Machine-learning estimates, not calculations

* Pnma GdScO3(100) on P63mc GaN(11-20): surrogate r²SCAN+rVV10 work of separation 1.7 J/m²
* Fddd Sc2Te3(001) on Pnma Sb2Se3(100): surrogate r²SCAN+rVV10 work of separation 0.37 J/m²